Surrogate-model predictions

Compound	Functional	Interfacial work of separation [J/m^2]
V₃Sn(100) [Pm3̄n]/Ru₇B₃(101̄0) [P6₃mc]	estimated r²SCAN+rVV10	5.3
Lu(101̄0) [P6₃/mmc]/CoGa₃(111) [P4₂/mnm]	estimated r²SCAN+rVV10	3.1